Approximate values: calculated results with some random noise added.

Next is a complex of a lanthanum-for-calcium substitution and a lanthanum-for-calcium substitution in fluorite calcium fluoride, where approximate r2SCAN meta-GGA puts the binding energy ((La(Ca)-La(Ca))⁺¹ from La(Ca)⁰ + La(Ca)⁺¹, isolated defects minus complex) at about 0.62 eV.
Evaluating the E_CBM - E(+1/−1) for a hydrogen interstitial defect in beta-gallium oxide (remark: at or just beyond a band edge in HSE06) with approximate PBE0 gives -0.21 eV.
For substitutional Si on the Al or Ga site at the Al0.5Ga0.5As/GaAs(001) heterointerface (1.56×10¹⁴ per cm²), the interfacial segregation energy relative to bulk Al0.5Ga0.5As expected from approximate HSE06 hybrid DFT is -0.06 eV.
Next is the MgAg(111)/rhombohedral Al2O3(0001) contact (remark: this method failed a lab check: a barrier's change between two metals on one substrate), where approximate r2SCAN+rVV10 with HSE06 band edges puts the n-SBH at about 3.5 eV.
Next is Ga on Si's site next to interstitial K in alpha-quartz SiO2 (P3221), where approximate r2SCAN meta-GGA puts the metastable E(0/−1) - E_VBM at about 6.48 eV.
Q: What is the approximate r2SCAN meta-GGA E(+1/0) - E_VBM for a complex of a calcium-for-gallium substitution and a nitrogen monovacancy in wurtzite gallium nitride (P63mc)? A: 0.5 eV.
Next is Ca on Y's site next to Hf on Y's site in cubic Y2O3 (Ia-3) (remark: at or just beyond a band edge in HSE06), where approximate PBE0 puts the E(−1/−2) - E_VBM at 6.16 eV.
In approximate r2SCAN (Ansatz, on a learned potential's structure, mesh ang: 32), the grain boundary segregation energy per defect associated with a Σ9(114) grain boundary in Cu with substitutional S at the tight site is about -0.30 eV.
If you need the three-dimensional migration energy for Sb migration by the interstitial mechanism in ZnS (F-43m, zinc-blende, charge +1), approximate r2SCAN meta-GGA gives 0.56 eV.
Q: What is the approximate HSE06 hybrid DFT partitioning energy (bulk Si0.75Ge0.25 minus bulk Si) for Tl in place of Ge or Si at the interface of Si0.75Ge0.25 on Si(110) (1.19×10¹⁴ per cm²) (remark: the alloy is an ordered stand-in)? A: -0.2 eV.
The diffusivity activation energy EA for vacancy-mediated zinc diffusion on the tungsten sublattice in bcc tungsten (Im-3m), according to approximate r2SCAN meta-GGA, is 5.31 eV.
For substitutional Cd on the Al or Ga site at the Al0.5Ga0.5As/GaAs(001) heterointerface (1.56×10¹⁴ per cm²), approximate HSE06 hybrid DFT gives the interfacial segregation energy relative to bulk GaAs as 0.0 eV.
